# Predictions of a model fitted to DFT for possibly hypothetical materials (not first-principles results)

Calculations on cubic Mg3VCoNi in F-43m, cubic with ML-r2SCAN yield a plasma frequency ω_p of 1.97 eV. Calculations on monoclinic Mn4SnO8 in C2/m, monoclinic with ML-HSE06 yield a high-frequency relative permittivity of 4.41. Calculations on a (001)-oriented tetragonal ordered Mg0.25Cd0.25Zn0.5Po surface in I-42m, tetragonal (from the bulk band edges) with ML-r²SCAN+rVV10 yield an ionization energy of 5.08 eV. Calculations on monoclinic palladium hexafluoroantimonate in P2_1, monoclinic with ML-r2SCAN yield a high-frequency dielectric constant ε_∞ (r2SCAN) of 2.35. Calculations on orthorhombic Ti2Sn2B7CN4 in Amm2, orthorhombic with ML-r2SCAN yield a formation enthalpy of -0.89 eV atom⁻¹. With an ML model of a dielectric-dependent hybrid + SOC, we obtain for LaSc0.5In0.5O3/Ba0.5Pb0.5ZrO3 on a (001) KTaO3 substrate (remark: this method failed a lab check) a conduction band discontinuity ΔE_c (positive if higher in Ba0.5Pb0.5ZrO3) of -1.89 eV. Calculations on a (201)-oriented orthorhombic ZnPt3O6 surface in Cmmm, orthorhombic (from the bulk band edges) with ML-r2SCAN yield an ionization energy of 5.57 eV. With an ML model of the study of a defect (r²SCAN, against HSE06's band edges, with one trapped carrier's self-interaction removed), we obtain for Ga on Te's site in CaTe2O6 in Cmcm (remark: further charges may be stable) a defect formation energy (DFE) with E_F at the center of the band gap, under defect-favoring growth conditions of 1.72 eV. With ML-r2SCAN, we obtain for crystalline Ir3Cu on Al2O3 (remark: a learned potential made the glass; this method failed a lab check) an effective work function of 5.22 eV. Calculations on orthorhombic lithium gallium ditelluride in Pna2_1, orthorhombic with ML-r2SCAN yield a directionally averaged lattice thermal conductivity κ_l at 300 K for a monoisotopic composition (Peierls–Boltzmann equation, r2SCAN) of 4.7 W m⁻¹ K⁻¹. Calculations on orthorhombic CuNiSbSe3 in P2_12_12_1, orthorhombic with ML-r²SCANh yield a low-frequency dielectric constant of 27.6. Calculations on tetragonal La3CuZn2 in P4/mmm, tetragonal with ML-PBEsol yield a G-modulus of 23.7 GPa.